{"formula": "a-Ge10Sb29Te61", "xc": "ML-r2SCAN with HSE06's shift", "remark": "a learned potential made the glass; this method failed a lab check", "predicted Tauc gap [eV]": 0.63}